Machine-learning estimates, not calculations

Q: What does estimated r2SCAN+rVV10 give for a fcc Cu(100)/orthorhombic AuSn4(010) junction?
A: The work per unit area to separate the interface into two free surfaces is 2 J m⁻².

Task: estimate the estimated r2SCAN+rVV10 result for an α-Pt2Si(101)/hexagonal MgTe(11-20) junction (remark: this method failed a lab check: work of separation).
Answer: work per unit area to separate the interface into two free surfaces 1.08 J m⁻²

Q: What does estimated r2SCAN+rVV10 give for a cubic SrPd2(100)/CsCl-type NdZn(100) junction?
A: The work per unit area to separate the interface into two free surfaces is 2.61 J m⁻².

Q: What does estimated r2SCAN+rVV10 give for a cubic YMg(100)/delafossite PtCoO2(0001) junction?
A: The work per unit area to separate the interface into two free surfaces is 5.89 J m⁻².

Q: What does estimated r2SCAN+rVV10 give for a monoclinic Nb2Se(001)/tetragonal TiGa3(001) junction?
A: The work per unit area to separate the interface into two free surfaces is 1.87 J m⁻².

Task: estimate the estimated r2SCAN+rVV10 result for a tetragonal NbP(101)/zircon-type ZrSiO4(100) junction (remark: this method failed a lab check: work of separation).
Answer: work per unit area to separate the interface into two free surfaces 1.44 J m⁻²

Task: estimate the estimated r2SCAN+rVV10 result for a monoclinic TaSe3(001)/rock-salt InTe(110) junction.
Answer: work per unit area to separate the interface into two free surfaces 0.52 J m⁻²

Task: estimate the estimated r2SCAN+rVV10 result for a rhombohedral BaGeF6(01-12)/cubic RbCl(100) junction.
Answer: work per unit area to separate the interface into two free surfaces 0.35 J m⁻²

Task: estimate the estimated r2SCAN+rVV10 result for I4/mcm Pt3Ge(101) on I41/amd Sn(100).
Answer: work per unit area to separate the interface into two free surfaces 2.36 J m⁻²

Q: What does estimated r2SCAN+rVV10 give for a cubic YH2(111)/hexagonal NiSb(10-10) junction?
A: The work per unit area to separate the interface into two free surfaces is 1.34 J m⁻².

Task: estimate the estimated r2SCAN+rVV10 result for a rhombohedral RbHoS2(0001)/SnSe(100) [Pnma] junction.
Answer: work per unit area to separate the interface into two free surfaces 0.21 J m⁻²

Task: estimate the estimated r2SCAN+rVV10 result for a rock-salt PaAs(100)/rock-salt ThP(100) junction.
Answer: work per unit area to separate the interface into two free surfaces 2.47 J m⁻²